Machine-learning estimates, not calculations

| Formula | Method | Remark | W_sep [J m-2] |
|---|---|---|---|
| PtSn2(111) (Fm-3m) grown on NaI(100) (Fm-3m) | ML-r2SCAN+rVV10 | this method failed a lab check: work of separation | 0.29 |
| Nb2GaC(0001) (P63/mmc) grown on ZrW2(111) (Fd-3m) | ML-r2SCAN+rVV10 | - | 6.27 |
| Fm-3m HfC(100) on I4/m Ti5Se4(110) | ML-r2SCAN+rVV10 | - | 1.58 |
| Re(10-10) (P63/mmc) grown on Hf2Ge(112) (I4/mcm) | ML-r2SCAN+rVV10 | - | 4.63 |
| P-3m1 Ag2F(10-10) on C2/c BiO2(111) | ML-r2SCAN+rVV10 | this method failed a lab check: work of separation | 1.18 |
| MnGa(001) (P4/mmm) grown on GeO2(100) (P42/mnm) | ML-r2SCAN+rVV10 | this method failed a lab check: work of separation | 2.87 |
| PdAs2(111) (Pa-3) grown on Ta2AlC(0001) (P63/mmc) | ML-r2SCAN+rVV10 | - | 3.74 |
| I4/mcm Ba3SiO5(001) on Cmcm CsCuO(100) | ML-r2SCAN+rVV10 | - | 0.64 |
| NbIr(100) (P4/mmm) grown on HfSiO4(101) (I41/amd) | ML-r2SCAN+rVV10 | this method failed a lab check: work of separation | 2.1 |
| Pnma Ir2Si(001) on Pnma CaTiO3(001) | ML-r2SCAN+rVV10 | this method failed a lab check: work of separation | 1.88 |
| Pm-3m Ti3InN(111) on P63/mmc Na3As(10-10) | ML-r2SCAN+rVV10 | this method failed a lab check: work of separation | 1.05 |
| Fd-3m MgCu2(111) on P-3m1 Ta2C(0001) | ML-r2SCAN+rVV10 | - | 4.18 |
| Fm-3m TaN(100) on Fm-3m SrTe(100) | ML-r2SCAN+rVV10 | this method failed a lab check: work of separation | 0.75 |
| Pm-3m PdCu3(100) on Pnma Pt2Ge3(100) | ML-r2SCAN+rVV10 | - | 2.87 |
| Pnma NiGe(001) on I41/a CaMoO4(001) | ML-r2SCAN+rVV10 | this method failed a lab check: work of separation | 0.63 |
| YB6(110) (Pm-3m) grown on Gd2BiO2(103) (I4/mmm) | ML-r2SCAN+rVV10 | - | 1.97 |
| La(001) on Pd2Si(10−11) (Fe2P structure) | ML-r2SCAN+rVV10 | this method has passed no lab check, and failed one on pairs that react | 3.03 |
| Pnma CaH2(011) on P21/c Ba2Bi2O5(10-1) | ML-r2SCAN+rVV10 | - | 0.8 |
| V2AlC(0001) (P63/mmc) grown on YI3(0001) (R-3) | ML-r2SCAN+rVV10 | this method failed a lab check: work of separation | 0.8 |
| Ag2SeO4(001) (Fddd) grown on Ba5Nb4O15(0001) (P-3m1) | ML-r2SCAN+rVV10 | - | 0.69 |
| Nb3B2(100) (P4/mbm) grown on ZrN(100) (Fm-3m) | ML-r2SCAN+rVV10 | - | 3.59 |
| Zr(0001)/corundum-type Al2O3(0001) | ML-r2SCAN+rVV10 | this method failed a lab check: a work of adhesion's change between two substrates | 1.95 |
| Nd2O2Se(0001) (P-3m1) grown on AgCd2GaS4(010) (Pmn21) | ML-r2SCAN+rVV10 | - | 0.9 |
| MnBi(10-10) (P63/mmc) grown on NbB(111) (Cmcm) | ML-r2SCAN+rVV10 | - | 2.18 |